crystal & space group & case & method & remark & result \\
\hline
Cd(0001) on BaO-ended BaSnO3(001) (cubic perovskite structure) & - & - & ML-r2SCAN+rVV10 & this method failed a lab check & interfacial work of separation 0.59 J/m2 \\
melt-quenched amorphous LaBON (26.1 at.% La, 16.7 at.% B, 43.5 at.% O and 13.7 at.% N) & - & - & ML-r2SCAN with HSE06's shift & a learned potential made the glass; this method failed a lab check & predicted optical band gap (Tauc) 3.96 eV \\
ZrSe$_3$(001)/ScTaO$_4$(110) stack, lattice match 2 & - & - & ML-r2SCAN+rVV10 with HSE06 band edges & - & band offset VBM(ZrSe$_3$) − VBM(ScTaO$_4$) 1.84 eV \\
CaMgO$_2$ & Cmcm & calcium on the magnesium site & ML-r2SCAN with HSE06 band edges & further charges may be stable & (0/+) donor level above the valence band 0.82 eV \\
Li$_4$TaNb$_3$O$_{12}$ & R3 & chlorine substitutional on oxygen & ML-r2SCAN with HSE06 band edges & further charges may be stable & (0/+) donor level above the valence band 4.32 eV \\
Ca2YZn21 & Amm2 & - & ML-r2SCAN & - & plasma frequency 4.27 eV \\
C-doped Rh at 800 K & - & - & ML-r2SCAN & - & free energy change per solute atom on segregation from the bulk to grain boundaries -0.73 eV \\
SrMnGe & Cmcm & (100) surface & ML-RPBE & - & nitrogen adsorption energy calculated with the RPBE functional -0.37 eV \\